Estimates, from a fitted model

Table. ML-estimated mean atomic volume [Å³].
ThTlLiSe3 27.7